ML-r2SCAN meta-GGA predicts that Zr7Sb12 (P-1) has a Debye-averaged speed of sound of 2.86 km s⁻¹.

ML-r²SCAN+rVV10 predicts that MgReOF3 (P3m1) has a Debye-averaged speed of sound of 2.95 km s⁻¹.

ML-r2SCAN meta-GGA gives ZnOs5N6 (C2/m) a Debye-averaged speed of sound of 3.52 km s⁻¹.

ML-r2SCAN meta-GGA predicts that LaPdPt2Ge2 (P63/mmc) has a Debye-averaged speed of sound of 2.13 km s⁻¹.